Values estimated by a neural network for possibly hypothetical materials (not first-principles results).

When La$_\text{Ba}$ in Dy$_{2}$Ba$_{3}$O$_{6}$ in I4/mmm (growth conditions most conducive to defect formation) is calculated with ML-r2SCAN with HSE06 band edges (remark: further charges may be stable), the formation energy with Fermi level in mid gap is -1.52 eV.
We ran ML-r2SCAN with HSE06 band edges on N$_\text{O}$ in HfMg$_{2}$O$_{4}$ in C2/m (growth conditions most conducive to defect formation) (remark: further charges may be stable) and found that its formation energy with Fermi level in mid gap is 1.66 eV.
When Ru$_\text{i}$ in AlLaSrGeO$_{6}$ in R3 is calculated with an ML model of the study of a defect (r2SCAN, against HSE06's band edges) (remark: further charges may be stable), the defect's formation energy in mid-gap, under the growth that favours it is 7.86 eV.
When Ti$_\text{Al}$ in AlCdSbTe in R3m (growth conditions most conducive to defect formation) is calculated with ML-r2SCAN+rVV10 with HSE06 band edges (remark: further charges may be stable), the formation energy with Fermi level in mid gap is 1.73 eV.
We ran ML-r2SCAN with HSE06 band edges on N$_\text{O}$ in thoreaulite (Ta$_{2}$SnO$_{6}$) (growth conditions most conducive to defect formation) (remark: further charges may be stable) and found that its formation energy with Fermi level in mid gap is 1.41 eV.
When N$_\text{O}$ in CaBa$_{2}$TeO$_{6}$ in Fm$\bar{3}$m (growth conditions most conducive to defect formation) is calculated with ML-r2SCAN with HSE06 band edges (remark: further charges may be stable), the formation energy with Fermi level in mid gap is 3.38 eV.
When Ga$_\text{i}$ in GaCdAgS$_{3}$ in Cm (growth conditions most conducive to defect formation) is calculated with ML-r2SCAN with HSE06 band edges (remark: further charges may be stable), the formation energy with Fermi level in mid gap is 2.32 eV.
We ran an ML model of the study of a defect (r2SCAN, against HSE06's band edges) on C$_\text{P}$ in Sn$_{2}$Sr$_{5}$P$_{6}$ in Pbam (remark: further charges may be stable) and found that its defect's formation energy in mid-gap, under the growth that favours it is 3.11 eV.